# ML estimates for possibly hypothetical materials

According to ML-DFT (r2SCAN), Al1 Bi2 O6 Sc1 (P2_1/c, monoclinic) (at T = 300 K) has a median heat-carrier MFP of 13.7 nm.

At the ML-r2SCAN+rVV10 level, Na1 P2 Rb1 Zn2 (P-3m1, trigonal) (at T = 300 K) shows a median heat-carrier MFP of 19.0 nm.

According to ML-DFT (r2SCAN), O8 Sr1 Ta2 Ti1 (P-1, triclinic) (at T = 300 K) has a median heat-carrier MFP of 16.6 nm.

At the ML-r2SCAN+rVV10 level, Ca1 La2 Mg1 S4 Sc2 Se4 (Fd-3m, cubic) (at T = 300 K) shows a median heat-carrier MFP of 32.3 nm.

At the ML-r2SCAN+rVV10 level, Ag2 As1 In1 Se4 (P1, triclinic) (at T = 300 K) shows a median heat-carrier MFP of 8.7 nm.

According to ML-DFT (r2SCAN), As2 Ca2 Mn1 (Ibam, orthorhombic) (at T = 300 K) has a median heat-carrier MFP of 25.2 nm.

According to ML-DFT (r2SCAN), Ag1 F4 Li2 (P2_1/c, monoclinic) (at T = 300 K) has a median heat-carrier MFP of 12.7 nm.

According to ML-r2SCAN+rVV10, Al4 As3 Sb1 (P-43m, cubic) (at T = 300 K) has a median heat-carrier MFP of 338 nm.

According to ML-DFT (r2SCAN), Ir1 Mg1 O4 (Pnc2, orthorhombic) (at T = 300 K) has a median heat-carrier MFP of 75 nm.

At the ML-r2SCAN+rVV10 level, Ca1 O3 P1 Sr1 V1 (P1, triclinic) (at T = 300 K) shows a median heat-carrier MFP of 17.7 nm.

According to ML-DFT (r2SCAN), O5 Sr1 Ti2 (C2, monoclinic) (at T = 300 K) has a median heat-carrier MFP of 1.87 nm.

At the ML-DFT (r2SCAN) level, Ag1 Ca1 F5 Sr1 (P2_12_12_1, orthorhombic) (at T = 300 K) shows a median heat-carrier MFP of 7.1 nm.

At the ML-DFT (r2SCAN) level, Al1 Ga1 O4 Sr1 (P-1, triclinic) (at T = 300 K) shows a median heat-carrier MFP of 32.9 nm.

At the ML-r2SCAN+rVV10 level, Ga1 O2 P1 Se2 (P1, triclinic) (at T = 300 K) shows a median heat-carrier MFP of 33.3 nm.

At the ML-DFT (r2SCAN) level, Y3InSe6 (Cmc21) (at 300 K) shows a median heat-carrier MFP of 42 nm.

According to ML-r2SCAN+rVV10, Ba3 Sr5 Te8 (R-3m, rhombohedral) (at T = 300 K) has a median heat-carrier MFP of 31.2 nm.

According to ML-DFT (r2SCAN), F5 Ho3 Lu2 O15 Te5 (Pbca, orthorhombic) (at T = 300 K) has a median heat-carrier MFP of 24.1 nm.

According to ML-r2SCAN+rVV10, Cs1 I2 Li1 (Cm, monoclinic) (at T = 300 K) has a median heat-carrier MFP of 5.7 nm.

According to ML-DFT (r2SCAN), Sc4 Se5 Te1 (C2/m, monoclinic) (at T = 300 K) has a median heat-carrier MFP of 27.7 nm.

At the ML-r2SCAN+rVV10 level, LaBi3S6 (P21/m) (at 300 K) shows a median heat-carrier MFP of 22.6 nm.

At the ML-DFT (r2SCAN) level, Al3 As2 Ir1 (P1, triclinic) (at T = 300 K) shows a median heat-carrier MFP of 119 nm.

At the ML-r2SCAN+rVV10 level, Ca1 Ga1 S4 Yb1 (Pm, monoclinic) (at T = 300 K) shows a median heat-carrier MFP of 31.5 nm.

At the ML-r2SCAN+rVV10 level, Ag2 Na2 Sb2 Sr1 (R-3m, rhombohedral) (at T = 300 K) shows a median heat-carrier MFP of 15.5 nm.

According to ML-DFT (r2SCAN), Br2 In2 O5 Ra3 (I4/mmm, tetragonal) (at T = 300 K) has a median heat-carrier MFP of 11.1 nm.

At the ML-r2SCAN+U level, Fe1 La1 O6 Sr3 (R-3c, rhombohedral) (at T = 300 K) shows a median heat-carrier MFP of 16.9 nm.

According to ML-DFT (r2SCAN), I3 O8 Tl1 (P2_1/m, monoclinic) (at T = 300 K) has a median heat-carrier MFP of 6.1 nm.

At the ML-r2SCAN+rVV10 level, Ge1 K1 Lu1 S4 (P2_1, monoclinic) (at T = 300 K) shows a median heat-carrier MFP of 20.4 nm.

According to ML-DFT (r2SCAN), O11 Sr4 Zr4 (Pm, monoclinic) (at T = 300 K) has a median heat-carrier MFP of 10.7 nm.

According to ML-r2SCAN+rVV10, Ca2 Ge1 Te3 (Fmmm, orthorhombic) (at T = 300 K) has a median heat-carrier MFP of 9.7 nm.

According to ML-DFT (r2SCAN), Ba1 O3 S1 (P2_1/m, monoclinic) (at T = 300 K) has a median heat-carrier MFP of 11.5 nm.

At the ML-DFT (r2SCAN) level, huntite-type NdGa3(BO3)4 (at T = 300 K) shows a median heat-carrier MFP of 13.9 nm.

At the ML-DFT (r2SCAN) level, O6 Sn1 Sr4 (R-3c, rhombohedral) (at T = 300 K) shows a median heat-carrier MFP of 19.5 nm.